Machine-learning estimates, not calculations

Within surrogate r2SCAN+rVV10, t-HfO2 (001) on a RbI (110) substrate is found to have a work of separation of 0.34 J/m².
Within surrogate r2SCAN+rVV10, P63/mmc Hf(0001) on P4/mmm MnIr(110) is found to have a work of separation of 4.91 J/m².
Within surrogate r2SCAN+rVV10, GaN (11−20) with a Zn (0001) overlayer (remark: this method failed its lab check) is found to have a work of separation of 1.31 J/m².
B-terminated ScB2 (0001) with a Pd (001) overlayer was studied in surrogate r2SCAN+rVV10 (remark: this method has passed no lab check, and failed one on pairs that react), where its work of separation equals 4.89 J/m².
Within surrogate r2SCAN+rVV10, Fm-3m ZrB12(100) on Pna21 ZnSiN2(010) (remark: this method failed a lab check: work of separation) is found to have a work of separation of 3.68 J/m².
Pt3Ge (101) on an AlP (110) substrate was studied in surrogate r2SCAN+rVV10 (remark: this method failed a lab check: work of separation), where its work of separation equals 2.03 J/m².
Within surrogate r2SCAN+rVV10, MgPd (100) on a PtS2 (0001) substrate (remark: this method failed a lab check: work of separation) is found to have a work of separation of 1.53 J/m².
Sm2O2S (0001) on an orthorhombic perovskite BaTiO3 (100) substrate was studied in surrogate r2SCAN+rVV10, where its work of separation equals 1.59 J/m².
PdCu3 (110) on a Cr2O3 (01-12) substrate was studied in surrogate r2SCAN+rVV10 (remark: this method failed a lab check: work of separation), where its work of separation equals 1.8 J/m².
Li2Se (110) on a trigonal SiO2 (10-11) substrate was studied in surrogate r2SCAN+rVV10, where its work of separation equals 1.57 J/m².
Within surrogate r2SCAN+rVV10, Cu2GeTe3 (010) on a t-HfO2 (100) substrate (remark: this method failed a lab check: work of separation) is found to have a work of separation of 0.45 J/m².
LiBr (100) on a RbSmS2 (11-20) substrate was studied in surrogate r2SCAN+rVV10, where its work of separation equals 0.41 J/m².